According to ML-DFT-HSE06, the point defect F_Se in Rb₃GePSe₇ in P-1 (remark: further charges may be stable) has a transition level below conduction band (+1/0) of 1.2 eV.